Values estimated by a neural network for known or invented materials.

According to ML-r²SCAN+rVV10, amorphous Si58Mg28Zr14 oxide (remark: a learned potential made the glass) has an elastic modulus (E) of 88 GPa.